# ML estimates

Q: What does ML-HSE06 on a learned potential's paths give for Te diffusing interstitially in tetragonal ordered Cd₀.₅Mg₀.₅Te (#115) (path: the easiest)?
A: The activation energy for migration is 0.26 eV.

Q: What does ML-r²SCAN on a learned potential's paths give for La vacancy hopping in rhombohedral Sn₈La₃O (#155) (path: the easiest)?
A: The activation energy for migration is 2.09 eV.

Task: estimate the ML-r²SCAN on a learned potential's paths result for O vacancy hopping in tetragonal Y₂O₂Te (yttrium oxytelluride) (#139) (ion charge: -2, path: the easiest).
Answer: activation energy for migration 0.94 eV

Q: What does ML-r²SCAN on a learned potential's paths give for P migration by the vacancy mechanism in CuP2 (I4/mcm) (path: the easiest)?
A: The activation energy for migration is 0.62 eV.

Q: What does ML-HSE06 on a learned potential's paths give for Ba migration by the interstitial mechanism in BaSr2Nb6Se18 (C2/c) (charge: 2, path: the easiest)?
A: The activation energy for migration is 1.13 eV.

Q: What does ML-r²SCAN on a learned potential's paths give for Y vacancy hopping in orthorhombic FeY₃C₃ (#63) (path: the easiest)?
A: The activation energy for migration is 1.46 eV.

Task: estimate the ML-r²SCAN on a learned potential's paths result for Cu migration by the vacancy mechanism in Ba2CuZnO2Te2 (P3m1) (path: the easiest).
Answer: activation energy for migration 0.81 eV

Task: estimate the ML-HSE06 on a learned potential's paths result for Cs vacancy hopping in orthorhombic CuCsSe₄ (#19) (ion charge: 1, path: the easiest).
Answer: activation energy for migration 0.53 eV

Task: estimate the ML-r²SCAN on a learned potential's paths result for Zr migration by the vacancy mechanism in ZrIrP (P-62m) (path: the easiest).
Answer: activation energy for migration 3.38 eV

Q: What does ML-HSE06 on a learned potential's paths give for Li migration by the vacancy mechanism in Li2CaTiO4 (P3121) (charge: 3, path: the easiest)?
A: The activation energy for migration is 0.62 eV.

Q: What does ML-HSE06 on a learned potential's paths give for H migration by the vacancy mechanism in Li3OsH7 (Cm) (path: the easiest)?
A: The activation energy for migration is 0.42 eV.

Q: What does ML-HSE06 on a learned potential's paths give for Cu vacancy hopping in triclinic CuY₂Ge₄O₁₂ (#2) (ion charge: 2, path: the easiest)?
A: The activation energy for migration is 1.80 eV.